| Formula | Space group | Theory | Remark | Result |
|---|---|---|---|---|
| Ga(HF2)F2 | Immm | ML-r2SCAN+rVV10 | - | average volume per atom 10.7 Å^3/atom |
| BaLaMg5Cu4Ir3 | P4mm | ML-r²SCAN | - | ρλ product along the best axis 16.5 ×10⁻¹⁶ Ω m² |
| Ba2Zn(AsO4)2 | C2/m | ML-r2SCAN shifted to the HSE06 gap | - | V_d 51.2 |
| Pt3Sn (111) coating on polar orthorhombic hafnia-structured ZrO2 (210) | - | ML-r2SCAN+rVV10 | - | interfacial distance 2.08 Å |
| HTl3O2 | C2/m | ML-r2SCAN+rVV10 | - | energy separation ΔE to the next valence band 0.363 eV |
| intermetallic CaNi | Cmcm | ML-r²SCAN | - | average interband contribution to Im(ε) in the 800–2500 nm range 21.8 |
| amorphous As51Ge9Te40 | - | ML-r2SCAN+rVV10 | a learned potential made the glass | average bond length 2.584 Å |
| intermetallic Ca2La3Sn20 | Imma | ML-r²SCAN | - | small-sphere absorption in water over the 400–700 nm range 11.0 μm²/μm³ |
| potassium aluminum oxide (K4Al2O5) | P21/c | ML-r2SCAN+U | - | lattice vibrational free energy at 600 K -77 meV atom⁻¹ |
| CaHfS3 | Pnma | ML-r²SCAN | - | lattice vibrational free energy at 298 K -11 meV atom⁻¹ |
| Ir2TiPt | I4/mmm | ML-r²SCAN | - | v_t 3.04 km/s |
| Ca3BaRh2 | Amm2 | ML-r²SCAN | - | reflectance at the dip minimum 46.0 % |
| intermetallic TiMn12 | I4/mmm | ML-r²SCAN | - | ε″ (interband, 1.25 eV) 32.4 |
| intermetallic Al2Ga5 | P4/mbm | ML-r²SCAN | - | ε″ (interband, 1 eV) 99 |
| C10H12ClPO2 | P-1 | ML-r2SCAN+rVV10 | - | P-wave velocity V_P 3.45 km/s |
| MgS/Hg0.25Zn0.375Mg0.375S heterostructure, pseudomorphic on GaAs(001) | - | ML-HSE06 + spin-orbit coupling | - | predicted E_g(Hg0.25Zn0.375Mg0.375S) 2.61 eV |